PdCo2S4 (Fd-3m) was studied in ML-r2SCAN meta-GGA, where its bulk modulus equals 128 GPa.